Surrogate-model predictions

formula	space group	case	theory	remark	result
beta-Ga2O3	C2/m	P on O's site next to interstitial H	ML-estimated HSE06 hybrid DFT	shallow levels aren't counted	(6+/4+) CTL above the VBM 1.06 eV
4H-SiC	-	Ni_i-O_C	estimated HSE06 hybrid DFT	shallow levels aren't counted	(2+/+) CTL above the VBM 1.47 eV
zinc-blende GaAs	F-43m	Mg on Ga's site next to interstitial N	estimated HSE06 hybrid DFT	shallow levels aren't counted	(-/2-) CTL below the CBM 0.22 eV
α-Al2O3	R-3c, no. 167	Ti_Al-As_O	estimated HSE06 hybrid DFT	shallow levels aren't counted	(+/0) CTL above the VBM 2.72 eV
monoclinic ZrO2	-	V_Zr-La_Zr	ML-estimated HSE06 hybrid DFT	shallow levels aren't counted	(-/3-) CTL above the VBM 2.13 eV
rock-salt MgO	-	Ni_Mg-Mg_O	ML-predicted HSE06 hybrid DFT	shallow levels aren't counted	(3-/4-) CTL below the CBM 0.03 eV
HfO2	Pca2_1, no. 29	V_Hf-Sn_Hf	ML-HSE06 hybrid DFT	-	Eb (Fermi energy at the conduction band edge, > 0 is attractive) -0.72 eV
rhombohedral perovskite AlLaO3	-	H_i-P_O	estimated HSE06 hybrid DFT	shallow levels aren't counted	(4+/2+) CTL below the CBM 3.68 eV
bromellite (BeO)	-	Na_i-C_O	estimated HSE06 hybrid DFT	-	Eb ((C_O-Na_i)^{×} from C_O′ + Na_i^{•}, > 0 is attractive) 1.51 eV
alpha-quartz SiO2	P3221	Sc on Si's site next to interstitial H	ML-estimated HSE06 hybrid DFT	shallow levels aren't counted	(+/0) CTL above the VBM 0.52 eV
C	Fd-3m	In on C's site next to O on C's site	ML-estimated HSE06 hybrid DFT	-	Eb (Fermi energy at the conduction band edge, > 0 is attractive) 3.43 eV
rutile SnO2	P4_2/mnm, no. 136	interstitial tungsten diffusion, charge state +1	ML-predicted r2SCAN meta-GGA	-	migration barrier 1.11 eV